Compound, Symmetry, System, Theory, Remark, Result
"Fm-3m Co(111) on Pm-3m RuTh(100), fit 2", -, -, ML-r2SCAN+rVV10, this method failed a lab check, work of separation per unit area 3.7 J m-2
Sr3Bi13Pt2Rh3, Pmn21, -, ML-r2SCAN+rVV10, -, predicted bandgap energy 0.0 eV
Ba3FeN3, P63/m, (10-11) surface, ML-r²SCAN, -, surface energy γ 0.6 J m-2
monoclinic titanium manganese aluminum carbide (Ti2Mn4Al3C3), C2/c, -, ML-r²SCAN, -, elastic shear modulus 117 GPa
bilayer TiNbSe4, -, -, ML-r2SCAN+rVV10, this method failed a lab check, separation energy per unit area 0.36 J m-2
Ga(010)/AlF3(11−20) interface, -, -, ML-r2SCAN+rVV10 with HSE06 band edges, -, Φ_Bn 2.2 eV
single-layer GaTe/Ag(111), -, -, ML-r2SCAN+rVV10, -, energy per unit area to separate the interface into unrelaxed slabs 0.6 J m-2
β-Al1.25Ga0.75O3/β-Al0.5Ga1.5O3 on β-Al0.5In0.25Ga1.25O3(010), -, -, an ML model of a dielectric-dependent hybrid with spin–orbit coupling, this method failed a lab check, valence-band offset (first layer minus the second layer) -0.1 eV
W(110)/B-terminated TiB2(0001) interface, -, -, ML-r2SCAN+rVV10, this method failed a lab check, interface separation energy 6.2 J m-2
orthorhombic monocalcium aluminate, Cmcm, "Fe replacing Al (FeAl), defect formation energy minimized over growth conditions", ML-r2SCAN with HSE06 band edges, further charges may be stable, formation energy (E_F = E_g/2) 0.2 eV
"amorphous Ge–Te–S (13 at.% Ge, 5 at.% Te and 82 at.% S)", -, -, ML-r2SCAN with HSE06's shift, a learned potential made the glass; this method failed a lab check, predicted optical band gap (Tauc) 2.0 eV
Pd2RhGe, Fmmm, -, ML-r²SCAN, -, predicted bandgap energy 0.0 eV
413 MAX phase AlTi4N3(0001) on a cubic RbBr(100) substrate, -, -, ML-r2SCAN+rVV10, this method failed a lab check, work of separation per unit area 0.6 J m-2
orthorhombic Bi3Cd2Sr2K3F20, Cmmm, (010) slab, ML-r²SCAN, -, E_vac − E_VBM 7.1 eV
orthorhombic yttrium bismuth boride (YBiB4), Pbam, "B_Bi–Bi_B double antisite, charge: 0", ML-r²SCAN, -, energy required to interchange two atoms on nearby lattice sites 4.6 eV
cubic potassium lithium phosphide (KLi2P), Fm-3m, -, "ML-r2SCAN+rVV10, quasi-harmonic to first order", -, direction-averaged linear expansion coefficient α_L(300 K) computed with the r2SCAN functional 33 10⁻⁶/K
tetragonal zinc beryllium tungsten carbide (ZnBeW2C4), I-4, -, ML-DD-r2SCANH with spin-orbit coupling, -, predicted bandgap energy 1.0 eV
ZnSe/GaAs0.3125P0.6875 on GaSb(001), -, -, ML-HSE06 with spin–orbit coupling, this method failed a lab check, valence-band offset (first layer minus the second layer) -0.7 eV
monolayer WS2 on CoSi2(110), -, -, ML-r2SCAN+rVV10 with HSE06 band edges, this method failed a lab check, Φ_Bn 0.8 eV
P-31m Ta2N(10-10) on P-3m1 Mg3Sb2(0001), -, -, ML-r2SCAN+rVV10 with HSE06 band edges, this method failed a lab check, Φ_Bn 0.1 eV
Al, P63/mmc, dilute Co solute, ML-r²SCAN, -, dissolution energy from the elemental solute -0.6 eV
La4Ir3Pd3, R-3m, -, ML-r²SCAN, -, K_0 109 GPa
cubic lead platinum telluride (PbPtTe), P213, -, ML-PBEsol with spin–orbit coupling, -, resistivity ρ at 300 K 46 μΩ·cm
monoclinic In2ZnSe2S2, C2, -, ML-r2SCAN+rVV10, -, hole mass 0.6 m_0